Properties predicted by machine learning for materials that may not exist:

ML-r2SCAN with HSE06 band edges run on calcium oxide CaO (space group P63mc), N_O center (remark: further charges may be stable) finished: (+/0) level relative to the valence band maximum = 1.14 eV
ML-HSE06 run on ullmannite-type BiIrS, Br_S center (remark: further charges may be stable) finished: (+/0) level relative to the valence band maximum = 1.39 eV
ML-r2SCAN+rVV10 with HSE06 band edges run on LaScVPSe6S2 (space group P-1), F_Se center (remark: further charges may be stable) finished: (+/0) level relative to the valence band maximum = 0.80 eV
ML-r2SCAN with HSE06 band edges run on 1:2 ordered perovskite Ba3MgNb2O9, W_Nb center (remark: further charges may be stable) finished: (+/0) level relative to the valence band maximum = 3.64 eV
ML-r2SCAN with HSE06 band edges run on Ga5C3N (space group P63/mmc), N_C center (remark: further charges may be stable) finished: (+/0) level relative to the valence band maximum = 1.64 eV
ML-r2SCAN with HSE06 band edges run on rubidium indium arsenide Rb3InAs2 (space group Ibam), V_As center (remark: further charges may be stable) finished: (+/0) level relative to the valence band maximum = 0.94 eV
ML-HSE06 run on YMoN3 (space group C2/c), interstitial Mo (remark: further charges may be stable) finished: (+/0) level relative to the valence band maximum = 2.26 eV
ML-r2SCAN with HSE06 band edges run on copper indium gallium sulfide Cu2InGaS4 (space group I-4), Sn_In center (remark: further charges may be stable) finished: (+/0) level relative to the valence band maximum = 1.31 eV